Neural-network predictions for known or invented materials (not calculations)

ML-HSE06 run on YCdAsSe [C2/m], (010) surface, from the bulk band edges finished: E_vac − E_VBM = 4.85 eV
ML-r2SCAN+rVV10 run on Nb2InS10 [P21212] finished: estimated energy band gap = 1.08 eV
ML-r²SCAN run on crystalline Ta₃Mo/a-Al₂O₃, with 7 O/nm² at the interface (remark: a learned potential made the glass) finished: unrelaxed interfacial separation energy per unit area = 1.86 J/m2
ML-RPBE run on CaFe3Al9 [C2/m], (22-1) surface finished: DFT-RPBE adsorption energy E_ads of H = -0.48 eV
ML-HSE06 run on W3Sb2O12 [P63], Dy on W's site (remark: further charges may be stable; 4f levels left out) finished: (+1/0) charge transition level above the VBM = 1.04 eV
ML-r²SCAN run on Al6Co2Se3O9 [R-3c] (remark: without LO-TO splitting) finished: highest-frequency Γ mode without LO–TO splitting = 844 cm^-1
ML-r²SCAN run on Ca2AgSb8Pt [Cmcm] finished: estimated energy band gap = 0.00 eV
ML-r²SCAN run on MgTi₄GaN₂ (101̄1) surface [No. 187] finished: WF = 3.75 eV
ML-r2SCAN+U run on LiVO₃ [No. 74] finished: E_f = -2.39 eV/atom
ML-HSE06 run on NdB₃O₆ [No. 60], Mg on the Nd site (remark: further charges may be stable; 4f levels left out) finished: (0/−1) charge transition level above the VBM = 0.81 eV
ML-r²SCAN run on Ca₂Mg₄Ru₃Au₉O₁₈ [No. 12] (remark: without LO-TO splitting) finished: highest-frequency Γ mode without LO–TO splitting = 706 cm^-1
ML-r²SCAN run on ScCo₄Si₄ [No. 87] finished: estimated energy band gap = 0.00 eV
ML-r²SCAN run on Ga [No. 141], germanium dissolved at low concentration finished: heat of solution ΔH_sol from the pure element = 0.54 eV
ML-r²SCAN run on Co [No. 225], gallium dissolved at low concentration finished: heat of solution ΔH_sol from the pure element = -0.52 eV
ML-r2SCAN+U run on Na₆Al₃Ni₁₀Bi₂O₂₃ [No. 5] finished: G = 66 GPa
ML-r2SCAN+rVV10 run on amorphous Nb₀.₅Sc₀.₄₂Ta₀.₀₈O₂.₀₈ (remark: a learned potential made the glass) finished: mass per unit volume = 4.70 g/cm3
ML-DD-RSH-CAM run on Ca5Ga2P6 [P-1], P vacancy (remark: further charges may be stable) finished: (+1/0) charge transition level above the VBM = 0.70 eV
ML-r²SCAN run on LiSr₄BiTe₃ [No. 59] finished: E_f = -1.67 eV/atom
ML-r2SCAN+rVV10 with HSE06 band edges run on Zn₄(P₂S₆)₃ [No. 12], N on the S site, under the most favorable growth conditions for the defect (remark: further charges may be stable) finished: formation energy for EF in the middle of the band gap = 1.51 eV
ML-r2SCAN+rVV10 run on Fm-3m ZrN(100) on Pa-3 MgTe2(100) (remark: this method failed a lab check) finished: interfacial work of separation = 1.16 J/m2
ML-r2SCAN+rVV10 with HSE06 band edges run on CoCr₂O₄(110) [Fd3̄m]/ZrO₂(110) [Pca2₁] heterojunction finished: valence-band offset (CoCr₂O₄ minus ZrO₂) = 1.55 eV
ML-r²SCAN run on NaBa₂AgB₂S₆ [No. 14], temperature: 300 finished: κL (avg., isotopically pure, 300 K, r2SCAN-BTE) = 0.45 W/(m·K)
ML-r2SCAN+rVV10 run on amorphous Al₀.₇₆Ge₀.₂₁Se₀.₀₃ (remark: a learned potential made the glass) finished: mass per unit volume = 3.84 g/cm3
ML-HSE06 run on RuW₇Si₁₆O₄₈ [No. 5] finished: estimated energy band gap = 1.50 eV
ML-PBEsol+SOC run on ZrPtGa [P-62c] finished: electron-phonon resistivity at 300 K = 184 μΩ·cm
ML-HSE06 run on amorphous Ge₀.₃₇As₀.₁₈Se₀.₄₅ (remark: a learned potential made the glass) finished: estimated band gap excluding tail states = 1.81 eV
ML-HSE06 run on amorphous silicon yttrium magnesium oxynitride (Y/(Si+Y+Mg) = 0.24, Mg/(Si+Y+Mg) = 0.05, N/(N+O) = 0.3) (remark: a learned potential made the glass) finished: estimated band gap including tail states = 4.60 eV
ML-r2SCAN+rVV10 run on amorphous Ti₀.₇₂Ta₀.₂₈O₂.₁₄ (remark: a learned potential made the glass) finished: mass per unit volume = 5.26 g/cm3
ML-r²SCAN run on amorphous B₀.₇₆Y₀.₂₄Ox (remark: a learned potential made the glass) finished: static dielectric constant = 7.43
ML-r²SCAN run on amorphous Hf59Y29Al12 oxide (remark: a learned potential made the glass) finished: static dielectric constant = 18.1
ML-HSE06 run on NaNdTe₂ (011̄2) surface [No. 166], from the bulk band edges (remark: 4f levels left out) finished: E_vac − E_VBM = 5.48 eV
ML-r²SCAN run on amorphous SiO₂/HfO₂ stack with an oxide layer whose cations are 75% thallium and 25% germanium (remark: a learned potential made the glass; this method failed a lab check; the HfO2 is largely crystalline) finished: gate threshold voltage shift = -1.059 V